Surrogate-model predictions

[ML-estimated r2SCAN+rVV10] cubic ZnSe (111)A grown on cubic AlP (111)A: work per unit area to separate the interface into two free surfaces = 1 J m-2